## CdZr on amorphous HfO2
ML-r²SCAN results
remark: a learned potential made the glass; this method failed a lab check
effective metal work function: 3.5 eV

## Au(111) on AlF3(01−12) (rhombohedral trifluoride structure)
ML-r²SCAN+rVV10 with HSE06 band edges results
Ec − EF at the interface: 2.3 eV